formula	symmetry	functional	adsorption energy of COOH by RPBE [eV]
CaMg₂Cu(001) surface	P4/nmm	ML-RPBE	-1.41